{"compound": "ScPd3/Si(100) contact", "method": "ML-r2SCAN with HSE06 band edges", "remark": "this method failed a lab check", "electron barrier [eV]": 0.47}
{"compound": "AuPb2/AlP(110) contact", "method": "ML-r2SCAN with HSE06 band edges", "remark": "this method failed a lab check", "electron barrier [eV]": 0.94}
{"compound": "RhGa/InAlP2(001) contact", "method": "ML-r2SCAN with HSE06 band edges", "remark": "this method failed a lab check", "electron barrier [eV]": 1.16}
{"compound": "NiSi/β-Ga2O3(-201) contact", "method": "ML-r2SCAN with HSE06 band edges", "remark": "this method failed a lab check", "electron barrier [eV]": -0.04}
{"compound": "LaSe on AlN(10-10)", "method": "ML-r2SCAN with HSE06 band edges", "remark": "this method failed a lab check", "electron barrier [eV]": 2.06}
{"compound": "PdSn3 on AlGaAs2(001)", "method": "ML-r2SCAN with HSE06 band edges", "remark": "this method failed a lab check", "electron barrier [eV]": 0.98}
{"compound": "La3Se4/Si(111) contact, with Sb segregation", "method": "ML-r2SCAN with HSE06 band edges", "remark": "this method failed a lab check", "electron barrier [eV]": 0.21}
{"compound": "Yb3Si5/AlN(10-10) contact", "method": "ML-r2SCAN with HSE06 band edges", "remark": "this method failed a lab check", "electron barrier [eV]": 2.46}
{"compound": "WSi2/ZnO(0001) contact", "method": "ML-r2SCAN with HSE06 band edges", "remark": "this method failed a lab check", "electron barrier [eV]": -0.57}
{"compound": "NiP/H-terminated diamond(111) contact", "method": "ML-r2SCAN with HSE06 band edges", "remark": "this method failed a lab check", "electron barrier [eV]": 4.84}
{"compound": "YRh2/SiGe(110) contact", "method": "ML-r2SCAN with HSE06 band edges", "remark": "this method failed a lab check", "electron barrier [eV]": 0.65}
{"compound": "ZrH on 6H-SiC(0001)", "method": "ML-r2SCAN with HSE06 band edges", "remark": "this method failed a lab check", "electron barrier [eV]": 0.72}